AlRh2PrO6 (space group R3) by ML-r2SCAN+U → effective mass of holes 4.1 m0
Ca3SiO (space group Pnma), La on Ca's site by ML-HSE06 (remark: further charges may be stable) → (+/0) defect level above the top of the valence band 0.60 eV
crystalline RuTi on amorphous Al2O3 by ML-r²SCAN (remark: a learned potential made the glass) → work of adhesion Wad for rigid separation 3.46 J m⁻²
Sn2Zr2SbTe (space group P4/nmm) by ML-r²SCAN → shear modulus μ 56 GPa
LaSc0.75Ga0.25O3/lead titanate interface (substrate: KNbO3(001)) by an ML model of a dielectric-dependent hybrid + SOC (remark: this method failed a lab check) → Ec(second layer) - Ec(first layer) -2.96 eV
MgTe (space group P6_422), (10-12) surface plane by ML-r2SCAN+rVV10 → surface energy σ 0.47 J m⁻²
AlFe2ScN (space group Cmcm) by ML-r²SCAN → E_form -0.67 eV per atom
Ba2Br4O3 (space group R32) by ML-DD-RSH-CAM → estimated bandgap energy 4.80 eV
Ir3TcSc4 (space group I4/mmm), (314) surface plane by ML-r²SCAN → WF 3.59 eV
Fe20Hf3Y2Si10 (space group P4_2/mnm) by ML-r²SCAN → Drude plasma frequency 2.04 eV
Y7Sc8Ta8Bi2Te7 (space group Pmmm) by ML-r²SCAN → mean linear CTE at room temperature 10.1 ×10⁻⁶ K⁻¹
molybdenum ditelluride (0001) (P6_3/mmc) with a cobalt monoboride (001) (Pnma) overlayer by ML-r2SCAN+rVV10 with HSE06 band edges (remark: this method failed a lab check) → n-type barrier height 0.40 eV
gold (001)/Sc-terminated scandium diboride (0001) interface by ML-r2SCAN+rVV10 (remark: this method failed a lab check) → W_sep 4.05 J m⁻²
magnesium selenide (100) (Fm-3m) with a TiW (100) (Fd-3m) [bcc (100)] overlayer by ML-r2SCAN+rVV10 with HSE06 band edges (remark: this method failed a lab check) → n-type barrier height 0.04 eV
amorphous SiO2/HfO2 interface modified by an oxide layer of 50 at.% Ga and 50 at.% Ti on a cation basis by ML-r²SCAN (remark: a learned potential made the glass; this method failed a lab check; the HfO2 is largely crystalline) → threshold voltage shift ΔVth 0.046 V
Pr3Sc2Ni6B7N3 (space group R-3m) by ML-r²SCAN → B0 180 GPa
SrAl2GaSnAs5 (space group I-4m2), at 300 K by ML-r2SCAN+rVV10 → κL (isotopically pure) 3.4 W/(m K)
non-crystalline Te0.51Se0.25W0.18Ge0.06 by ML-r2SCAN+rVV10 (remark: a learned potential made the glass) → per-atom formation energy -0.13 eV per atom
In0.875Al0.125As/In0.375Al0.625Sb on InAs(001) by ML-HSE06 + SOC (remark: this method failed a lab check) → Ev(first layer) - Ev(second layer) -0.55 eV
Sn4CaSe5 (space group I4/m), temperature: 300 by ML-r2SCAN+rVV10 → isotopically pure average lattice thermal conductivity at room temperature (r2SCAN, BTE) 1.41 W/(m K)
molybdenum disulfide (0001) (P6_3/mmc)/LaAsTe (100) (Pnma) heterointerface, coincidence cell 2 by ML-r2SCAN+rVV10 with HSE06 band edges → Ev(film) - Ev(substrate) -1.13 eV
Al2Mn3Si4 (space group I4mm), (105) surface plane by ML-r2SCAN+rVV10 → surface energy σ 2.26 J m⁻²
4H-SiC–a-Zn0.6Ge0.4O1.4 interface by ML-r2SCAN with hybrid band edges (remark: a learned potential made the glass; this method failed a lab check) → conduction band offset (insulator minus the semiconductor) -0.93 eV
Cu3Sn2O5 (space group C2/m), (100) surface by ML-r²SCAN → WF 4.85 eV
β-AlIn0.5Ga0.5O3/β-Al0.25In0.5Ga1.25O3 on β-Al0.5In0.25Ga1.25O3(010) by an ML model of a dielectric-dependent hybrid + SOC (remark: this method failed a lab check) → Ec(second layer) - Ec(first layer) -0.33 eV
non-crystalline Ge0.47Sb0.36Te0.1Se0.07 by ML-r2SCAN with HSE06's shift (remark: a learned potential made the glass; this method failed a lab check) → estimated E_Tauc 0.27 eV
Cu3SmS3 (space group R-3), (0001) surface plane by ML-r²SCAN (remark: 4f levels left out) → IP 5.00 eV
non-crystalline Zn0.69Sn0.22Al0.09Ox by ML-r2SCAN+rVV10 (remark: a learned potential made the glass) → per-atom formation energy -1.78 eV per atom
ScPd2Si (space group Fm-3m), (110) surface by an ML model of the study of adsorption in HSE06+D4 (starting from r2SCAN's structures) → HSE06+D4 adsorption energy of sulfur -2.71 eV
Pm-3n V3Sb(110) on P63/mmc InGaO3(0001) by ML-r2SCAN+rVV10 (remark: this method failed a lab check) → W_sep 4.12 J m⁻²
AlBa2GeN (space group P2_1/m), Ni on the Al site by ML-r2SCAN+rVV10 with HSE06 band edges (remark: further charges may be stable) → (+/0) defect level above the top of the valence band 0.19 eV
non-crystalline B0.45N0.43Ta0.12 by ML-r²SCAN (remark: a learned potential made the glass; the modulus is about 15% above a fully relaxed glass's) → elastic modulus (E) 161 GPa